Approximate values from a learned model

According to ML-HSE06 with spin–orbit coupling, an Al₀.₇₅Ga₀.₂₅As₀.₅P₀.₅/GaP heterostructure (substrate: In₀.₂₇₅Al₀.₇₂₅As(110)) (remark: this method failed a lab check) has a hole barrier from the first layer into the second of -0.27 eV.
According to ML-HSE06 with spin–orbit coupling, a Ga₀.₇₅In₀.₂₅As/MgSe heterostructure (substrate: InP(001)) (remark: this method failed a lab check) has a hole barrier from the first layer into the second of 1.90 eV.